- IrSn2/AlN(000-1) interface: ML-r²SCAN with HSE06 band edges (remark: this method failed a lab check) electron barrier 3.21 eV
- PdCu/AlN(10-10) interface: ML-r²SCAN with HSE06 band edges (remark: this method failed a lab check) electron barrier 3.34 eV
- VPd3/ZnO(10-10) interface: ML-r²SCAN with HSE06 band edges (remark: this method failed a lab check) electron barrier -0.13 eV
- Rh2Si on In2AsP(110): ML-r²SCAN with HSE06 band edges (remark: this method failed a lab check) electron barrier -0.10 eV
- Ti2B/SiGe(100) interface: ML-r²SCAN with HSE06 band edges (remark: this method failed a lab check) electron barrier 0.52 eV
- V3Pd on GaSb(001): ML-r²SCAN with HSE06 band edges (remark: this method failed a lab check) electron barrier 0.46 eV
- CoSi/6H-SiC(0001) interface: ML-r²SCAN with HSE06 band edges (remark: this method failed a lab check) electron barrier 1.09 eV
- Zr2Si/O-terminated diamond(111) interface: ML-r²SCAN with HSE06 band edges (remark: this method failed a lab check) electron barrier 3.48 eV
- Ca5Si3/ZnO(0001) interface: ML-r²SCAN with HSE06 band edges (remark: this method failed a lab check) electron barrier -0.51 eV
- Mo3Ga/Cd2SeTe(001) interface: ML-r²SCAN with HSE06 band edges (remark: this method failed a lab check) electron barrier 0.10 eV
- Zr2Ga/AlAs(001) interface: ML-r²SCAN with HSE06 band edges (remark: this method failed a lab check) electron barrier 0.68 eV
- CrSi/Si(100) interface: ML-r²SCAN with HSE06 band edges (remark: this method failed a lab check) electron barrier 0.59 eV